Machine-learning estimates, not calculations

Task: estimate the estimated r2SCAN+rVV10 result for Cmmm Nb5B6(010) on Ccce AuSn4(010).
Answer: interfacial work of separation 3 J/m²

Q: What does estimated r2SCAN+rVV10 give for vacancy-ordered double perovskite Cs2ZrCl6(100) on top of NaCl-type NaI(100)?
A: The interfacial work of separation is 0.1 J/m².

Task: estimate the estimated r2SCAN+rVV10 result for body-centered cubic Ra(110) on top of chalcopyrite CuInTe2(110) (remark: this method failed a lab check: work of separation).
Answer: interfacial work of separation 1.2 J/m²

Task: estimate the estimated r2SCAN+rVV10 result for cubic LaRu2(110) on top of tetragonal NbRu(110).
Answer: interfacial work of separation 4.2 J/m²

Q: What does estimated r2SCAN+rVV10 give for hexagonal ScB2(11-20) on top of cubic C(111) (remark: this method failed a lab check: work of separation)?
A: The interfacial work of separation is 5.1 J/m².

Task: estimate the estimated r2SCAN+rVV10 result for P63mc AlN(11-20) on Cmc21 Si2N2O(110).
Answer: interfacial work of separation 3.6 J/m²

Q: What does estimated r2SCAN+rVV10 give for hexagonal YB2(10-11) on top of B2 HoHg(111)?
A: The interfacial work of separation is 2.3 J/m².

Q: What does estimated r2SCAN+rVV10 give for bcc Cr(100) on top of antifluorite Ir2P(100)?
A: The interfacial work of separation is 5.6 J/m².

Q: What does estimated r2SCAN+rVV10 give for Pm-3m SmRh(110) on I41md NbAs(103)?
A: The interfacial work of separation is 2.5 J/m².

Q: What does estimated r2SCAN+rVV10 give for body-centered cubic Mo(100) on top of hexagonal Zr(10-10)?
A: The interfacial work of separation is 4.8 J/m².

Task: estimate the estimated r2SCAN+rVV10 result for tetragonal NbP(001) on top of face-centered cubic Al(110).
Answer: interfacial work of separation 3.5 J/m²

Q: What does estimated r2SCAN+rVV10 give for hexagonal Hf(10-10) on top of tetragonal Ca4As2O(101) (remark: this method failed a lab check: work of separation)?
A: The interfacial work of separation is 1.7 J/m².